# Values estimated by a neural network (not first-principles results)

Within ML-r2SCAN+rVV10 with HSE06 band edges, GaF$_{3}$(01-12) (R-3c)/BaAgP(0001) (P6$_{3}$/mmc) is found to have an E$_{v}$(GaF$_{3}$) - E$_{v}$(BaAgP) of -6.51 eV. Within ML-r2SCAN+rVV10 with HSE06 band edges, NaCl(100) (Fm-3m)/KErTe$_{2}$(0001) (R-3m), coincidence cell 2 (remark: 4f levels left out) is found to have an E$_{v}$(NaCl) - E$_{v}$(KErTe$_{2}$) of -5.08 eV.